Learned estimates of DFT results for known or invented materials

- crystalline HfZr deposited on amorphous SiO₂: ML-r²SCAN (remark: a learned potential made the glass) unrelaxed W_ad 3.3 J/m²
- crystalline Ti₃ZrN₄ deposited on amorphous HfO₂, with 4.5 interfacial O atoms per nm²: ML-r²SCAN (remark: a learned potential made the glass) unrelaxed W_ad 4.6 J/m²
- Pt3Cr on amorphous Al2O3: ML-r²SCAN (remark: a learned potential made the glass) unrelaxed W_ad 1.6 J/m²
- MnSi deposited on amorphous Al₂O₃: ML-r²SCAN (remark: a learned potential made the glass) unrelaxed W_ad 1.0 J/m²
- crystalline Ti₃Zn deposited on amorphous SiO₂: ML-r²SCAN (remark: a learned potential made the glass) unrelaxed W_ad 2.9 J/m²
- YW deposited on amorphous ZrO₂: ML-r²SCAN (remark: a learned potential made the glass) unrelaxed W_ad 4.0 J/m²
- AlFe deposited on amorphous ZrO₂, with 7 interfacial O atoms per nm²: ML-r²SCAN (remark: a learned potential made the glass) unrelaxed W_ad 3.3 J/m²
- crystalline IrMo deposited on amorphous ZrO₂: ML-r²SCAN (remark: a learned potential made the glass) unrelaxed W_ad 3.0 J/m²
- AlHf deposited on amorphous Al₂O₃: ML-r²SCAN (remark: a learned potential made the glass) unrelaxed W_ad 2.2 J/m²
- Zr₃Sc deposited on amorphous Al₂O₃: ML-r²SCAN (remark: a learned potential made the glass) unrelaxed W_ad 3.9 J/m²
- CrIr deposited on amorphous HfSiO₄, with 2 interfacial O atoms per nm²: ML-r²SCAN (remark: a learned potential made the glass) unrelaxed W_ad 1.5 J/m²
- crystalline La₃Mg deposited on amorphous HfSiO₄: ML-r²SCAN (remark: a learned potential made the glass) unrelaxed W_ad 2.8 J/m²
- Lu₃Ir deposited on amorphous HfO₂: ML-r²SCAN (remark: a learned potential made the glass) unrelaxed W_ad 3.6 J/m²
- RuW deposited on amorphous ZrO₂, with 4.5 interfacial O atoms per nm²: ML-r²SCAN (remark: a learned potential made the glass) unrelaxed W_ad 3.1 J/m²
- crystalline Ti₃HfN₄ deposited on amorphous Al₂O₃: ML-r²SCAN (remark: a learned potential made the glass) unrelaxed W_ad 1.4 J/m²
- Mg3Ba on amorphous HfO2 with 4.5 O/nm² between them: ML-r²SCAN (remark: a learned potential made the glass) unrelaxed W_ad 2.8 J/m²